Estimated by a model fitted to DFT

ML-predicted HSE06 predicts that Sc substituting for Hf paired with substitutional N on the O site at nearest-neighbour distance in monoclinic HfO2 has a binding energy (positive if they attract) (N_O(+3) + Sc_Hf(-1) → N_O–Sc_Hf(+2)) of 1.29 eV. estimated HSE06 predicts that Hf atom at an interstitial site carrying total charge +4 in GaAs (zinc-blende) has a migration enthalpy of 2.1 eV. ML-predicted HSE06 predicts that Si occupying one Zr site as a nearest neighbour of Ag on the Zr sublattice in monoclinic ZrO2 (remark: shallow levels aren't counted) has an energy of the -2/-3 transition below the conduction band bottom of 3.21 eV. ML-estimated HSE06 predicts that Ga occupying one Ti site directly beside an interstitial Co atom in rutile (TiO2) (remark: shallow levels aren't counted) has a transition level above valence band (0/-1) of 3.1 eV. surrogate r2SCAN gives Ru interstitial, q = +2 in ZnS (F-43m) (zinc-blende) a migration enthalpy of 1.22 eV. ML-r2SCAN gives Ta migration by the interstitial mechanism in YF3 (Pnma) (orthorhombic, charge 0) an energy barrier for diffusion (excluding formation) of 1.3 eV. ML-predicted HSE06 gives the first-neighbour pair formed by the Ca_Al substitutional defect and substitutional Mn on the Al site in α-Al2O3 (remark: shallow levels aren't counted) a -2/-3 level below the conduction band minimum of 0.13 eV. ML-HSE06 predicts that the Mg_Ge-Ti_Ge pair in quartz-type GeO2 (remark: shallow levels aren't counted) has a CBM-referenced depth of ε(0/-1) of 2.82 eV.